Output of a DFT surrogate for possibly hypothetical materials (not simulated directly).

crystal  functional  barrier height ΦBn [eV]
Ba (110) in contact with orthorhombic perovskite-structured LaScO3 (010)  ML-r²SCAN+rVV10 with HSE06 band edges  1.63
Nb (110) in contact with scheelite-structured HfGeO4 (001)  ML-r²SCAN+rVV10 with HSE06 band edges  1.83
Pd (111) in contact with TiO2-terminated cubic perovskite-structured SrTiO3 (001)  ML-r²SCAN+rVV10 with HSE06 band edges  0.79
Ni(001) on NaF(110) (rock salt structure)  ML-r²SCAN+rVV10 with HSE06 band edges  3.16
W (110) in contact with rutile-structured SnO2 (110)  ML-r²SCAN+rVV10 with HSE06 band edges  -0.35
Au (001) in contact with wurtzite-structured BeO (11−20)  ML-r²SCAN+rVV10 with HSE06 band edges  5.59
Pd (001) in contact with HfO2 (001) (tetragonal zirconia type)  ML-r²SCAN+rVV10 with HSE06 band edges  2.34
TiN (001) in contact with sinoite-structured Si2N2O (110)  ML-r²SCAN+rVV10 with HSE06 band edges  3.67
Pt3Sn(111) on La-ended La2SiO5(010) (X1 oxyorthosilicate structure)  ML-r²SCAN+rVV10 with HSE06 band edges  3.12
Pd (111) in contact with Al2O3 (100) (β-gallia type)  ML-r²SCAN+rVV10 with HSE06 band edges  3.27
Zn (0001) in contact with Sr-terminated orthorhombic perovskite-structured SrSnO3 (010)  ML-r²SCAN+rVV10 with HSE06 band edges  0.42
Pt3Sn (111) in contact with scheelite-structured LiYF4 (112)  ML-r²SCAN+rVV10 with HSE06 band edges  4.71